Calculated results with some random noise added

When calcium hopping between interstitial positions in bulk 2H-molybdenum(IV) sulfide (q=+2) is calculated with approximate HSE06 (remark: r2SCAN's barrier changed by -0.28 eV from the smaller supercell to the larger, so it may not be converged in the cell's size), the migration energy for two-dimensional diffusion in the (0 0 1) plane is 1.51 eV.
We ran approximate HSE06 on chlorine hopping between interstitial positions in rutile stannic oxide (q=+1) and found that its migration barrier along [0 0 1] is 0.78 eV.
We ran approximate r²SCAN on germanium hopping between interstitial positions in hexagonal boron nitride (q=0, unpaired electrons: 2) and found that its migration energy for two-dimensional diffusion in the (0 0 1) plane is 0.63 eV.
When cobalt hopping between interstitial positions in fluorite-type calcium difluoride (q=+1, unpaired electrons: 2) is calculated with approximate HSE06, the migration barrier for 3D percolation is 2.1 eV.
When palladium hopping between interstitial positions in zinc-blende indium(III) phosphide (q=0) is calculated with approximate r²SCAN, the migration barrier for 3D percolation is 0.84 eV.
We ran approximate r²SCAN on vacancy-assisted diffusion of substitutional magnesium on nickel sites in orthorhombic nickel monosilicide (remark: 2 of the search's elastic bands or relaxations gave no result, which could hide a lower path) and found that its migration barrier along [0 1 0] is 2.5 eV.
We ran approximate r²SCAN on vacancy-assisted diffusion of substitutional rhenium on tantalum sites in WC-type tantalum mononitride and found that its migration energy for two-dimensional diffusion in the (0 0 1) plane is 3.43 eV.
We ran approximate HSE06 on tin hopping between interstitial positions in polar orthorhombic hafnium dioxide (q=0) and found that its migration barrier along [1 0 0] is 1.66 eV.
We ran approximate HSE06 on Cu migration by the interstitial mechanism in Al2O3 (R-3c) (corundum, charge +1) and found that its migration energy for two-dimensional diffusion in the (0 0 1) plane is 1.39 eV.
We ran approximate r²SCAN on vacancy-assisted diffusion of substitutional germanium on rhodium sites in fcc metallic rhodium and found that its migration barrier for 3D percolation is 1.48 eV.
We ran approximate HSE06 on vacancy-assisted diffusion of substitutional nitrogen on oxygen sites in rutile germanium oxide (q=+1) and found that its migration barrier for 3D percolation is 2.97 eV.
When vacancy-assisted diffusion of substitutional arsenic on silicon sites in 3C-carborundum (q=0, unpaired electrons: 1) is calculated with approximate r²SCAN, the migration barrier for 3D percolation is 4.32 eV.
When Si migration by the vacancy mechanism in W (Im-3m) (bcc, on W's site, paired with a vacancy of W) is calculated with approximate r²SCAN, the migration barrier for 3D percolation is 2.39 eV.
We ran approximate r²SCAN on helium hopping between interstitial positions in zircon-type hafnium orthosilicate (q=0) and found that its migration barrier along [0 0 1] is 0.61 eV.
When Sb migration by the interstitial mechanism in BAs (F-43m) (zinc-blende, charge +1) is calculated with approximate r²SCAN, the migration barrier for 3D percolation is 3.04 eV.
We ran approximate r²SCAN on carbon hopping between interstitial positions in wurtzite zinc(II) oxide (q=+2) and found that its migration energy for two-dimensional diffusion in the (0 0 1) plane is 1.09 eV.
When titanium hopping between interstitial positions in rhombohedral lanthanum aluminum oxide (q=+2) is calculated with approximate HSE06 (remark: At the highest saddle the closed shell isn't the lowest electronic state; If the spin changes on the way, to 2 unpaired electrons, the barrier in r2SCAN could be as low as 0.64 eV; If the spin changes on the way, to 2 unpaired electrons, the barrier in HSE06 could be as low as 0.59 eV), the migration barrier along [1 2 -1] is 1.28 eV.
When magnesium hopping between interstitial positions in diamond-cubic carbon (q=+2) is calculated with approximate HSE06, the migration barrier for 3D percolation is 1.9 eV.
When platinum hopping between interstitial positions in diamond-cubic germanium (q=0) is calculated with approximate r²SCAN, the migration barrier for 3D percolation is 0.16 eV.
When Mo migration by the interstitial mechanism in Ga2O3 (C2/m) (β-phase, charge +2, unpaired electrons: 2) is calculated with approximate HSE06 (remark: In r2SCAN a form with the displaced host atom further from the guest, or the host further rearranged, lies up to 0.3 eV below the lowest compact form), the migration barrier along [0 1 0] is 1.44 eV.
When tungsten hopping between interstitial positions in zircon-type ZrSiO₄ (q=+2, unpaired electrons: 2) is calculated with approximate r²SCAN (remark: If the spin changes on the way, to 0 unpaired electrons, the barrier in r2SCAN could be as low as 0.99 eV; If the spin changes on the way, to 0 unpaired electrons, the barrier in HSE06 could be as low as 1.05 eV), the migration barrier along [0 0 1] is 1.36 eV.
When tungsten hopping between interstitial positions in zinc-blende ZnSe (q=+3, unpaired electrons: 3) is calculated with approximate r²SCAN, the migration barrier for 3D percolation is 0.97 eV.
When Sn migration by the interstitial mechanism in GaN (P63mc) (wurtzite, charge +4) is calculated with approximate r²SCAN (remark: In r2SCAN a form with the displaced host atom further from the guest, or the host further rearranged, lies up to 0.5 eV below the lowest compact form), the migration energy for two-dimensional diffusion in the (0 0 1) plane is 1.6 eV.
We ran approximate HSE06 on Ta migration by the interstitial mechanism in ZnS (F-43m) (zinc-blende, charge +4, unpaired electrons: 1) (remark: In r2SCAN a form with the displaced host atom further from the guest, or the host further rearranged, lies up to 0.2 eV below the lowest compact form) and found that its migration barrier for 3D percolation is 0.99 eV.
When nitrogen hopping between interstitial positions in bulk 2H-tungsten(IV) selenide (q=0, unpaired electrons: 1) is calculated with approximate r²SCAN, the migration energy for two-dimensional diffusion in the (0 0 1) plane is 2.09 eV.
We ran approximate r²SCAN on antimony hopping between interstitial positions in zinc-blende gallium(III) phosphide (q=+1) and found that its migration barrier for 3D percolation is 1.35 eV.
We ran approximate HSE06 on magnesium hopping between interstitial positions in diamond-cubic elemental silicon (q=+2) and found that its migration barrier for 3D percolation is 1.14 eV.